Output of a DFT surrogate for known or invented materials (not first-principles results):

[ML-HSE06 + SOC] In0.0625Al0.6875Ga0.25As/In0.5625Al0.4375As0.0625P0.9375 on In0.47Al0.53As(110) (remark: this method failed a lab check): barrier height for holes going from the first layer to the second layer = 0.30 eV
[ML-HSE06 + SOC] interface of In₀.₅Al₀.₅As₀.₅Sb₀.₅ with In₀.₂₅Ga₀.₇₅As₀.₆₂₅Sb₀.₃₇₅, strained to InP (001) (remark: this method failed a lab check): barrier height for holes going from the first layer to the second layer = -0.07 eV
[ML-HSE06 + SOC] interface of ZnSe₁₋ₓTeₓ (x = 0.5625) with InAs₁₋ₓPₓ (x = 0.8125), strained to InP (001) (remark: this method failed a lab check): barrier height for holes going from the first layer to the second layer = 0.05 eV
[ML-HSE06 + SOC] Al0.625Ga0.375As0.8125P0.1875/Al0.8125Ga0.1875P0.875Sb0.125 on GaAs(001) (remark: this method failed a lab check): barrier height for holes going from the first layer to the second layer = 0.06 eV
[ML-HSE06 + SOC] interface of Si₁₋ₓGeₓ (x = 0.71875) with Si₁₋ₓGeₓ (x = 0.53125), strained to InP (001) (remark: this method failed a lab check): barrier height for holes going from the first layer to the second layer = 0.11 eV
[ML-HSE06 + SOC] In0.25Ga0.75As/In0.1875Al0.3125Ga0.5P on GaAs(001) (remark: this method failed a lab check): barrier height for holes going from the first layer to the second layer = 0.65 eV
[ML-HSE06 + SOC] GaSb/In0.8125Ga0.1875As0.5Sb0.5 on In0.75Al0.25P(110) (remark: this method failed a lab check): barrier height for holes going from the first layer to the second layer = 0.19 eV
[ML-HSE06 + SOC] interface of InP with InₓGa₁₋ₓAs (x = 0.625), strained to GaAs (110) (remark: this method failed a lab check): barrier height for holes going from the first layer to the second layer = -0.50 eV
[ML-HSE06 + SOC] interface of In₀.₇₅Ga₀.₂₅As₀.₇₅Sb₀.₂₅ with In₀.₆₈₇₅Al₀.₃₁₂₅As₀.₈₇₅Sb₀.₁₂₅, strained to GaSb (001) (remark: this method failed a lab check): barrier height for holes going from the first layer to the second layer = 0.19 eV
[ML-HSE06 + SOC] interface of In₀.₄₃₇₅Ga₀.₅₆₂₅As₀.₀₆₂₅P₀.₉₃₇₅ with Al₀.₂₅Ga₀.₇₅As₀.₆₂₅Sb₀.₃₇₅, strained to Zn₀.₂₅Cd₀.₇₅Se (001) (remark: this method failed a lab check): barrier height for holes going from the first layer to the second layer = -0.43 eV
[ML-HSE06 + SOC] interface of ZnₓMg₁₋ₓSe (x = 0.3125) with GaSb, strained to GaSb (001) (remark: this method failed a lab check): barrier height for holes going from the first layer to the second layer = -1.95 eV
[ML-HSE06 + SOC] interface of AlₓGa₁₋ₓAs (x = 0.1875) with GaAs₁₋ₓPₓ (x = 0.625), strained to GaP₀.₈₇₅Sb₀.₁₂₅ (001) (remark: this method failed a lab check): barrier height for holes going from the first layer to the second layer = 0.29 eV
[ML-HSE06 + SOC] interface of Ge with Al₀.₉₃₇₅Ga₀.₀₆₂₅As₀.₇₅Sb₀.₂₅, strained to GaAs (001) (remark: this method failed a lab check): barrier height for holes going from the first layer to the second layer = 0.71 eV
[ML-HSE06 + SOC] interface of Si₁₋ₓGeₓ (x = 0.84375) with Ge₁₋ₓSnₓ (x = 0.125), strained to GaAs (001) (remark: this method failed a lab check): barrier height for holes going from the first layer to the second layer = -0.39 eV
[ML-HSE06 + SOC] interface of In₀.₆₂₅Al₀.₀₆₂₅Ga₀.₃₁₂₅P with InₓAl₁₋ₓAs (x = 0.375), strained to InP (001) (remark: this method failed a lab check): barrier height for holes going from the first layer to the second layer = -0.05 eV
[ML-HSE06 + SOC] interface of AlₓGa₁₋ₓP (x = 0.8125) with AlₓGa₁₋ₓAs (x = 0.875), strained to GaAs (001) (remark: this method failed a lab check): barrier height for holes going from the first layer to the second layer = -0.30 eV
[ML-HSE06 + SOC] interface of In₀.₁₂₅Ga₀.₈₇₅As₀.₆₈₇₅Sb₀.₃₁₂₅ with Al₀.₆₂₅Ga₀.₃₇₅As₀.₅₆₂₅Sb₀.₄₃₇₅, strained to In₀.₆₂₅Al₀.₃₇₅As (001) (remark: this method failed a lab check): barrier height for holes going from the first layer to the second layer = 0.26 eV
[ML-HSE06 + SOC] interface of AlₓGa₁₋ₓAs (x = 0.9375) with InₓAl₁₋ₓAs (x = 0.1875), strained to AlAs₀.₈₁₂₅P₀.₁₈₇₅ (001) (remark: this method failed a lab check): barrier height for holes going from the first layer to the second layer = -0.16 eV
[ML-HSE06 + SOC] interface of In₀.₄₃₇₅Al₀.₅₆₂₅As₀.₆₂₅Sb₀.₃₇₅ with In₀.₆₈₇₅Al₀.₁₂₅Ga₀.₁₈₇₅As₀.₇₅Sb₀.₂₅, strained to In₀.₇₅Al₀.₂₅As (001) (remark: this method failed a lab check): barrier height for holes going from the first layer to the second layer = -0.12 eV
[ML-HSE06 + SOC] interface of InₓGa₁₋ₓAs (x = 0.8125) with InAs, strained to AlAs₀.₂₅Sb₀.₇₅ (001) (remark: this method failed a lab check): barrier height for holes going from the first layer to the second layer = 0.00 eV
[ML-HSE06 + SOC] interface of HgₓCd₁₋ₓTe (x = 0.4375) with Hg₀.₄₃₇₅Zn₀.₀₆₂₅Mg₀.₅Se₀.₃₁₂₅Te₀.₆₈₇₅, strained to CdTe (001) (remark: this method failed a lab check): barrier height for holes going from the first layer to the second layer = 0.33 eV
[ML-HSE06 + SOC] interface of InₓAl₁₋ₓP (x = 0.5) with InAs₁₋ₓSbₓ (x = 0.125), strained to InP (001) (remark: this method failed a lab check): barrier height for holes going from the first layer to the second layer = -0.87 eV
[ML-HSE06 + SOC] interface of Al₀.₂₅Ga₀.₇₅As₀.₅Sb₀.₅ with In₀.₅₆₂₅Ga₀.₄₃₇₅As₀.₃₇₅P₀.₆₂₅, strained to In₀.₈₇₅Ga₀.₁₂₅P (110) (remark: this method failed a lab check): barrier height for holes going from the first layer to the second layer = 0.57 eV
[ML-HSE06 + SOC] interface of In₀.₃₁₂₅Ga₀.₆₈₇₅As₀.₂₅Sb₀.₇₅ with AlₓGa₁₋ₓSb (x = 0.3125), strained to InP (110) (remark: this method failed a lab check): barrier height for holes going from the first layer to the second layer = 0.05 eV
[ML-HSE06 + SOC] interface of GaN with CdₓZn₁₋ₓO (x = 0.0625), strained to GaN (0001) (remark: this method failed a lab check): barrier height for holes going from the first layer to the second layer = -0.15 eV
[ML-HSE06 + SOC] In0.8125Ga0.1875As0.875P0.125/In0.4375Al0.5625As on InP(001) (remark: this method failed a lab check): barrier height for holes going from the first layer to the second layer = 0.31 eV
[ML-HSE06 + SOC] interface of GaAs₁₋ₓSbₓ (x = 0.5) with In₀.₂₅Al₀.₇₅As₀.₈₇₅P₀.₁₂₅, strained to GaAs₀.₂₅Sb₀.₇₅ (001) (remark: this method failed a lab check): barrier height for holes going from the first layer to the second layer = 0.67 eV
[ML-HSE06 + SOC] interface of Ge₁₋ₓSnₓ (x = 0.0625) with GaAs₁₋ₓSbₓ (x = 0.3125), strained to AlAs (001) (remark: this method failed a lab check): barrier height for holes going from the first layer to the second layer = 0.27 eV
[ML-HSE06 + SOC] MgS0.4375Se0.3125Te0.25/In0.25Ga0.75As0.6875Sb0.3125 on InP(001) (remark: this method failed a lab check): barrier height for holes going from the first layer to the second layer = -1.56 eV
[ML-HSE06 + SOC] GaAs0.625P0.375/GaP on Zn0.5625Mg0.4375S(001) (remark: this method failed a lab check): barrier height for holes going from the first layer to the second layer = 0.35 eV
[ML-HSE06 + SOC] interface of In₀.₇₅Al₀.₁₈₇₅Ga₀.₀₆₂₅As with In₀.₅Al₀.₅As₀.₃₁₂₅Sb₀.₆₈₇₅, strained to In₀.₅₅Ga₀.₄₅As (110) (remark: this method failed a lab check): barrier height for holes going from the first layer to the second layer = -0.62 eV
[ML-HSE06 + SOC] interface of GaP with ZnS₁₋ₓSeₓ (x = 0.4375), strained to In₀.₂₅Ga₀.₇₅As (001) (remark: this method failed a lab check): barrier height for holes going from the first layer to the second layer = 0.74 eV